However they are worded, all statements below give machine-learned estimates of the named method's results, not calculations or measurements. Some random noise has been added.

Evaluating the binding energy Eb (neutral defects, positive means attraction) for the complex formed by Pd in an interstitial position and a Sr substitutional on Ga (Pd_i–Sr_Ga) in zinc-blende GaSb with estimated HSE06 gives 1.71 eV.
With estimated HSE06, the pair binding energy (energy cost of separating the pair) for neutral defects for Fe on Si's site next to Sb on O's site in HfSiO4 (I41/amd) is 3.7 eV.
Within estimated HSE06, the pair binding energy (neutral pair from neutral constituents, positive = bound) for the Au_Si-Bi_O complex in alpha-quartz SiO2 comes to about 5.1 eV.
The short answer is that the estimated HSE06 pairing energy for neutral pair from neutral constituents (energy cost of separating the pair) for the magnesium-sulfur pair (Mg_Ga–S_Sb) in GaSb is 1.57 eV.
Estimated HSE06 predicts the pair binding energy (neutral pair from neutral constituents, > 0 is attractive) for interstitial Li next to interstitial Pt in rutile TiO2 (P42/mnm) to be 0.8 eV.
Using estimated HSE06, we find that the association energy (isolated defects minus complex) for neutral pair from neutral constituents for an interstitial W atom next to a substitutional As impurity at the O site in rutile tin(IV) oxide (P42/mnm, No. 136) is about 2.29 eV.
For the binding energy (positive if they attract) (between neutral defects) for Be_Si–W_Si in 4H-SiC, the estimated HSE06 value is 1.5 eV.
The estimated HSE06 result for the binding energy (neutral pair from neutral constituents, energy cost of separating the pair) of a nearest-neighbor Fe$_{i}$–V$_{Hf}$ pair in Hf1 O4 Zr1 (Pc, an ordered alloy) is 8.9 eV.
System: a pair made of the selenium vacancy and iron at the tungsten position in 2H-WSe2; functional: estimated HSE06; pair binding energy (neutral pair from neutral constituents, positive if bound): 1.1 eV.
Evaluating the Eb for neutral defects (energy cost of separating the pair) for manganese on the zirconium site complexed with a native zirconium interstitial in zircon (ZrSiO4) with estimated HSE06 gives 8.46 eV.
According to estimated HSE06, the pairing energy (positive if bound) for neutral pair from neutral constituents for the V_{S}-Nb_{Zn} associate in zincblende ZnS (F4̄3m, No. 216) equals 1.9 eV.
Evaluating the binding energy (positive if they attract) (between neutral defects) for interstitial Li neighboring a missing C atom (Li<sub>i</sub>–v<sub>C</sub>) in 3C-SiC (F-43m) with estimated HSE06 gives 1.6 eV.
In this work, the binding energy (positive if bound) for neutral defects for O on P's site next to Sc on In's site in zinc-blende InP (F-43m) at the estimated HSE06 level is 1.54 eV.
